Surrogate-model predictions

1. 4H-SiC (space group P63mc), C vacancy adjacent to F at a site normally held by Si: ML-HSE06 binding energy (positive if they attract) (F_Si(0) + v_C(0) → F_Si–v_C(0)) 3.78 eV
2. monoclinic HfO2, Ag on Hf's site next to Fe on Hf's site: estimated HSE06 binding energy at E_F = mid-gap -0.41 eV
3. α-Al2O3, As_Al substitutional defect next to Fe at a site normally held by Al: ML-predicted HSE06 (remark: shallow levels aren't counted) -1/-3 level, VBM-referenced 6.28 eV
4. monoclinic ZrO2 (space group P21/c), extra Cr atom between lattice sites with interstitial N as its nearest neighbour: estimated HSE06 binding energy of the pair in charge state +4 -0.21 eV
5. diamond cubic silicon, interstitial vanadium atom complexed with a native Si interstitial: estimated HSE binding energy for Siᵢ⁻¹ + vanadiumᵢ⁰ -> (Siᵢ-vanadiumᵢ)⁻¹ (energy released on pairing) 2.45 eV